crystal & symmetry & system & functional & remark & result \\
\hline
ZnAl$_{2}$Si$_{2}$O$_{7}$F$_{2}$ & Pnma, no. 62 & - & ML-hybrid DFT (HSE06) & - & electronic permittivity 2.6 \\
KSbO$_{2}$(110) surface & C2/c, no. 15 & from the bulk band edges & ML-hybrid DFT (HSE06) & - & ionization potential 4.0 eV \\
Ti13Ga3 & Amm2 & Ti and Ga on each other's sites, charge: 0 & ML-DFT (r2SCAN) & - & energy to exchange two nearby atoms 0.7 eV \\
Ni(001) on Ta-ended Ta2AlC(0001) (211 MAX structure) & - & - & ML-r²SCAN+rVV10 & this method failed a lab check & work of separation 5.7 J/m² \\